# ML estimates for materials that may not exist (not first-principles results)

## YCo4Si (space group No. 65)
ML-DFT-r2SCAN results
ω_p: 3.61 eV

## Ir6ZnTe2 (space group No. 189)
ML-DFT-r2SCAN results
ω_p: 2.81 eV

## Ca20Al6Bi5Au9 (space group No. 23)
ML-r²SCAN+rVV10 results
ω_p: 1.59 eV

## Au2ZnSn2 (space group No. 36)
ML-DFT-r2SCAN results
ω_p: 5.40 eV

## Mg4Ru3V (space group No. 47)
ML-DFT-r2SCAN results
ω_p: 3.68 eV

## ZrNi12Ge3 (space group No. 123)
ML-DFT-r2SCAN results
ω_p: 1.89 eV

## NiCu5Zn (space group No. 8)
ML-DFT-r2SCAN results
ω_p: 6.53 eV

## CaLa2Au (space group No. 63)
ML-DFT-r2SCAN results
ω_p: 2.33 eV